Approximate values: calculated results with some random noise added.

Q: What is the approximate r²SCAN segregation energy (from the interior of In0.5Ga0.5P) for the In$_{0.5}$Al$_{0.5}$P/In$_{0.5}$Ga$_{0.5}$P(001) heterostructure with an interfacial P atom replaced by Bi (0.78×10¹⁴ per cm²)? A: 0.0 eV.
With the approximate r²SCAN functional, the segregation energy (from the interior of Si0.25Ge0.75) for Zn in place of Ge or Si at the interface of Ge on Si0.25Ge0.75(001) (1.59×10¹⁴ per cm²) (remark: the alloy is an ordered stand-in) works out to -0.13 eV.
Estimated segregation energy (from the interior of Ge) for Tl substituting for Ge or Si at the interface between Si$_{0.5}$Ge$_{0.5}$ and the Ge(001) substrate (0.78×10¹⁴ per cm²) (remark: the alloy is an ordered stand-in) (approximate r²SCAN): -0.02 eV.
The segregation energy (from the interior of In0.5Al0.5As) obtained with approximate r²SCAN for an interfacial Si impurity occupying the Al, Ga or In site in the In$_{0.5}$Al$_{0.5}$As-on-In$_{0.5}$Ga$_{0.5}$As(001) heterostructure (0.72×10¹⁴ per cm²) is about -0.25 eV.
In the case of Be in place of Al or Ga at the interface of AlAs on GaAs(001) (1.56×10¹⁴ per cm²), the segregation energy (from the interior of AlAs) from approximate HSE is -0.33 eV.
The predicted segregation energy (from the interior of InP) for Cu as an interstitial at the interface of In0.5Ga0.5As on InP(001) (1.43×10¹⁴ per cm²), using approximate r²SCAN, is about -0.07 eV.
For the Mg-on-Al or Mg-on-Ga substitutional defect at the interface of AlAs on (001) GaAs (0.78×10¹⁴ per cm²), the approximate r²SCAN segregation energy (from the interior of GaAs) is about 0.04 eV.
The entry for Cu as an interstitial at the interface of Si0.75Ge0.25 on Si(001) (1.69×10¹⁴ per cm²) (remark: the alloy is an ordered stand-in) records the approximate r²SCAN segregation energy (from the interior of Si) as -0.02 eV.
For N in place of Ge or Si at the interface of Si0.75Ge0.25 on Si(110) (1.19×10¹⁴ per cm²) (remark: another sort of site lies lower; the alloy is an ordered stand-in), the segregation energy (from the interior of Si0.75Ge0.25) at the approximate r²SCAN level of theory is 0.0 eV.
